# Properties predicted by machine learning for real and hypothetical materials (not simulated directly)

Q: What does ML-r2SCAN meta-GGA give for Ir₂Fe₂In₄S₁₁ (P-1)?
A: The effective mass of a hole (m*_h) is 3.9 m0.

Q: What does ML-r²SCAN+rVV10 give for C4H4MgN4O6 (Pmna)?
A: The effective mass of a hole (m*_h) is 9.0 m0.

Task: estimate the ML-r²SCAN+rVV10 result for YErInCl7 (Pnma).
Answer: effective mass of a hole (m*_h) 2.91 m0

Q: What does ML-r2SCAN meta-GGA give for Zn₄Sc₈Ba₅O₂₁ (I4/m)?
A: The effective mass of a hole (m*_h) is 1.77 m0.